Calculated results with some random noise added

Task: estimate the approximate HSE result for a defect pair of hydrogen in an interstitial position and an aluminum-for-hafnium substitution in monoclinic HfO2 (space group P2_1/c).
Answer: complex binding energy (energy cost of separating the pair) for (Al_Hf–H_i)× from Al_Hf′ + H_i• 0.68 eV

Q: What does approximate HSE give for a defect pair of hydrogen in an interstitial position and a vacant oxygen site in HfZrO4 (space group Pc) (an ordered alloy)?
A: The (-/2-) thermodynamic transition level below the conduction band edge is 0.73 eV.

Q: What does approximate HSE give for Al on B's site next to Be on B's site in h-BN (space group P63/mmc)?
A: The complex binding energy (energy cost of separating the pair) for (Al_B–Be_B)• from Al_B× + Be_B× + h⁺ is 1.04 eV.

Q: What does approximate HSE give for a defect pair of a substitutional tin atom and a substitutional bismuth atom in Si?
A: The complex binding energy (energy cost of separating the pair) for (Bi_Si–Sn_Si)• from Bi_Si• + Sn_Si× is -0.08 eV.

Task: estimate the approximate HSE result for a defect pair of hydrogen in an interstitial position and a calcium-for-aluminum substitution in α-Al2O3 (space group R-3c).
Answer: complex binding energy (energy cost of separating the pair) for (Ca_Al–H_i)× from Ca_Al′ + H_i• 0.96 eV

Q: What does approximate HSE give for a defect pair of a zirconium-for-lanthanum substitution and a silicon-for-lanthanum substitution in hexagonal La2O3 (remark: the host may rearrange around Si_La–Zr_La(0); the host may rearrange around Si_La–Zr_La(-2))?
A: The (0/2-) thermodynamic transition level below the conduction band edge is 0.69 eV.

Task: estimate the approximate HSE result for a defect pair of a zinc-for-gallium substitution and an indium-for-gallium substitution in GaN.
Answer: complex binding energy (energy cost of separating the pair) for (In_Ga–Zn_Ga)× from In_Ga× + Zn_Ga× 0.19 eV

Task: estimate the approximate HSE result for a defect pair of a sodium-for-tin substitution and an indium-for-tin substitution in romarchite (SnO).
Answer: complex binding energy (energy cost of separating the pair) for (In_Sn–Na_Sn)′′ from In_Sn′ + Na_Sn′ -0.6 eV

Task: estimate the approximate HSE result for interstitial aluminum diffusion in C (space group Fd-3m) (diamond-cubic, triply positive).
Answer: three-dimensional migration energy 1.47 eV

Task: estimate the approximate HSE result for N on O's site next to P on Si's site in alpha-quartz SiO2 (space group P3221).
Answer: complex binding energy (energy cost of separating the pair) for Fermi energy at the valence band edge -1.12 eV

Q: What does approximate r²SCAN give for the zinc–vacancy pair moving on the zirconium sublattice in ZrN (space group Fm-3m) (rock-salt) (remark: The lowest form has the vacancy as far from the guest as the definition allows, so they may repel, and be kept together only by the definition)?
A: The three-dimensional migration energy is 3.36 eV.

Task: estimate the approximate HSE result for a defect pair of a vacant copper site and a magnesium-for-copper substitution in cuprite Cu2O.
Answer: complex binding energy (energy cost of separating the pair) for (Mg_Cu–Va_Cu)× from Mg_Cu• + Va_Cu′ 2.36 eV

Q: What does approximate HSE give for Y on Al's site next to a vacancy of Al in wurtzite AlN (space group P63mc) (remark: Y_Al–v_Al can rearrange into a lower defect; v_Al can rearrange into a lower defect)?
A: The complex binding energy (energy cost of separating the pair) for Fermi energy at the conduction band edge is 0.42 eV.

Task: estimate the approximate HSE result for Ca on Zr's site next to interstitial H in monoclinic ZrO2 (space group P21/c).
Answer: (-/3-) thermodynamic transition level above the valence band edge 4.41 eV

Task: estimate the approximate HSE result for a defect pair of hydrogen in an interstitial position and a phosphorus-for-tellurium substitution in CdTe.
Answer: complex binding energy (energy cost of separating the pair) for neutral pair from neutral constituents 3.11 eV

Q: What does approximate HSE give for Ge on Y's site next to a vacancy of Y in cubic Y2O3 (space group Ia-3) (remark: the host may rearrange around Ge_Y–v_Y(0))?
A: The complex binding energy (energy cost of separating the pair) for neutral pair from neutral constituents is 3.23 eV.